Approximate values: calculated results with some random noise added.

The short answer is that the approximate r2SCAN (1+/0) charge transition level above the VBM for B_Si in alpha-quartz silica is 0.1 eV.
For Sc on Hf's site next to Ta on Hf's site in HfZrO4 (Pc, an ordered alloy) (remark: some electrons of Sc_Hf–Ta_Hf(-4) may be the host's own), we find the approximate r2SCAN (1-/4-) charge transition level above the VBM to be about 4.89 eV.
The approximate r2SCAN functional places the dopant segregation energy (interface minus Ge bulk) for Sb substituting for Ge or Si at the Ge/Si(110) heterointerface (0.8·10¹⁴ at./cm²) at about 0.06 eV.
Going by approximate r²SCAN+rVV10 with HSE06 band edges, the conduction band offset (film relative to the substrate) for Li2Te (111) deposited on MnPS3 (001) should be about 2.8 eV.
Here the complex binding energy for F_O (q = -1) + P_Si (q = -1) → (F_O–P_Si) (q = -2) (energy cost of separating the pair) for a nearest-neighbor F_O–P_Si pair in α-quartz silica (P3_221, No. 154) is given by approximate HSE06 as 0.64 eV.
Approximate r2SCAN dopant segregation energy (interface minus Si bulk) for Bi_Ge or Bi_Si at the interface between Si and the Si0.75Ge0.25(001) substrate (1.66·10¹⁴ at./cm²) (remark: the alloy is an ordered stand-in): about -0.01 eV.
Note on a nearest-neighbor Al_Zn–In_Zn pair in zinc selenide: complex binding energy for neutral pair from neutral constituents (energy cost of separating the pair) with approximate HSE06 is about 0.80 eV.
For the migration barrier for 3D percolation of Ti-vacancy-assisted migration of Ti-site Si in rutile titanium dioxide (charge state -4), approximate r2SCAN yields about 2.0 eV.
Evaluating the n-SBH change for an amorphous Ti0.50(Si,Ge)0.50 contact on Si0.5Ge0.5 (sample 1) with P in place of the plane-1 Si atom at site 3 (adjacent to 1 Ti, 1 Ge and 2 Si) with approximate r²SCAN (VASP, relaxed) gives about -0.28 eV.
The predicted mean segregation energy ΔE_seg per point defect for a Σ27(115) copper grain boundary with sulfur replacing the host atom at the spacious site in a cell enlarged by a factor of 2, using approximate r²SCAN (Ansatz, on a learned potential's structure, mesh ang: 15), is -1.0 eV.
